Ca3CdTe4 [P-43m], (100) surface by an ML model of the study of adsorption in HSE06 (starting from r2SCAN's structures) → adsorption energy of S by HSE06 0.17 eV